These calculated values have been blurred a little, so none is exact

## monoclinic hafnium(IV) oxide, fluorine-silicon pair (F_{O}–Si_{Hf})
approximate HSE06 results
charge-state transition level (+/0) referenced to the VBM: 4.86 eV